Estimates for ideal, clean interfaces

V(110) in contact with CrB-structured NbB(111) was studied in estimated r²SCAN+rVV10 (remark: this method has passed no lab check, and failed one on pairs that react), where its interface separation energy equals 5.3 J m⁻². Within estimated r²SCAN+rVV10, cubic ScPtSb(110) covered by tetragonal MnIr(110) (remark: this method failed a lab check: work of separation) is found to have a work of separation per unit area of 3.2 J m⁻². cubic Si(111) covered by tetragonal CaWO$_{4}$(112) was studied in estimated r²SCAN+rVV10, where its work of separation per unit area equals 1.2 J m⁻². Within estimated r²SCAN+rVV10, P42/mnm Ti2N(110) on Pm-3m NbO(100) is found to have a work of separation per unit area of 4.4 J m⁻². tetragonal CaWO$_{4}$(112) covered by trigonal MgBr$_{2}$(0001) was studied in estimated r²SCAN+rVV10, where its work of separation per unit area equals 0.2 J m⁻². Within estimated r²SCAN+rVV10, rhombohedral Y$_{2}$C(10$\bar{1}$4) covered by hexagonal YCo$_{5}$(10$\bar{1}$0) is found to have a work of separation per unit area of 3.4 J m⁻². tetragonal BaO$_{2}$(001) covered by hexagonal NiSb(10$\bar{1}$1) was studied in estimated r²SCAN+rVV10 (remark: this method failed a lab check: work of separation), where its work of separation per unit area equals 1.3 J m⁻². cubic K$_{3}$OI(110) covered by cubic RuAl(110) was studied in estimated r²SCAN+rVV10 (remark: this method failed a lab check: work of separation), where its work of separation per unit area equals 0.5 J m⁻². rhombohedral BaGeF$_{6}$(10$\bar{1}$0) covered by tetragonal AgTaF$_{6}$(001) was studied in estimated r²SCAN+rVV10, where its work of separation per unit area equals 0.3 J m⁻². cubic PbS(111) covered by rhombohedral TlBiS$_{2}$(0001) was studied in estimated r²SCAN+rVV10, where its work of separation per unit area equals 0.8 J m⁻². TiN(001) in contact with rock salt-structured VN(001) was studied in estimated r²SCAN+rVV10 (remark: this method has passed no lab check, and failed one on pairs that react), where its interface separation energy equals 1.3 J m⁻². Within estimated r²SCAN+rVV10, cubic CdS(110) covered by cubic PdAs$_{2}$(110) (remark: this method failed a lab check: work of separation) is found to have a work of separation per unit area of 1 J m⁻². cubic MgO(100) covered by trigonal Ti$_{2}$O(10$\bar{1}$0) was studied in estimated r²SCAN+rVV10 (remark: this method failed a lab check: work of separation), where its work of separation per unit area equals 1.8 J m⁻². cubic TmAu(111) covered by orthorhombic NiGe(011) was studied in estimated r²SCAN+rVV10, where its work of separation per unit area equals 2.8 J m⁻². Within estimated r²SCAN+rVV10, cubic Rb$_{3}$AuO(110) covered by cubic ScPtSb(110) is found to have a work of separation per unit area of 1 J m⁻². Pm-3m TiTc(100) on I4/mcm Hf2Si(001) was studied in estimated r²SCAN+rVV10, where its work of separation per unit area equals 5.1 J m⁻². Within estimated r²SCAN+rVV10, orthorhombic YF$_{3}$(010) covered by hexagonal MoP(10$\bar{1}$0) (remark: this method failed a lab check: work of separation) is found to have a work of separation per unit area of 0.3 J m⁻². Within estimated r²SCAN+rVV10, tetragonal potassium tetrachloroplatinate (001) with a monoclinic bismuth vanadate (010) overlayer is found to have a work of separation per unit area of 0.2 J m⁻². Within estimated r²SCAN+rVV10, cubic SrO(100) covered by tetragonal Ba$_{2}$ZrS$_{4}$(001) is found to have a work of separation per unit area of 0.6 J m⁻². orthorhombic BiCuS$_{2}$(001) covered by cubic InAs(100) was studied in estimated r²SCAN+rVV10, where its work of separation per unit area equals 0.5 J m⁻². cubic YB$_{6}$(110) covered by orthorhombic YGe$_{3}$(010) was studied in estimated r²SCAN+rVV10, where its work of separation per unit area equals 2.9 J m⁻². Within estimated r²SCAN+rVV10, Y(0001) in contact with B-terminated aluminium diboride-structured VB$_{2}$(0001) (remark: this method has passed no lab check, and failed one on pairs that react) is found to have an interface separation energy of 4.7 J m⁻². hexagonal WS$_{2}$(0001) covered by tetragonal Zr$_{2}$Ni(101) was studied in estimated r²SCAN+rVV10 (remark: this method failed a lab check: work of separation), where its work of separation per unit area equals 1.4 J m⁻². I41/amd YSi2(001) on Pm-3m PaIr3(110) was studied in estimated r²SCAN+rVV10, where its work of separation per unit area equals 4.8 J m⁻².